At the ML-r2SCAN+rVV10 level, amorphous Si–Ca–B–O–N (26.1 at.% Si, 12.6 at.% Ca, 4.8 at.% B, 25.4 at.% O and 31.1 at.% N) (remark: a learned potential made the glass) shows a density (d) of 2.77 g/cc.